Within ML-r²SCAN+rVV10 with HSE06 band edges, Fd-3m LaNi2(110) on Pnma YScO3(110) (remark: this method failed a lab check) is found to have an n-type barrier height of 2.25 eV.

Within ML-r²SCAN+rVV10 with HSE06 band edges, a TaO2(100)/hexagonal ZnS(10-10) [4H polytype] Schottky contact (remark: this method failed a lab check) is found to have an n-type barrier height of 1.11 eV.